These calculated values have been blurred a little, so none is exact

Compound & Symmetry & System & Theory & Result \\
\hline
monoclinic HfO2 & - & lanthanum on the hafnium site paired with niobium at a hafnium site & approximate HSE06 & transition level above valence band (+2/+1) 0.53 eV \\
diamond cubic Si & Fd-3m & Sn at a Si site next to an extra, interstitial N atom & approximate HSE06 & 0/-1 level relative to the VBM 1.03 eV \\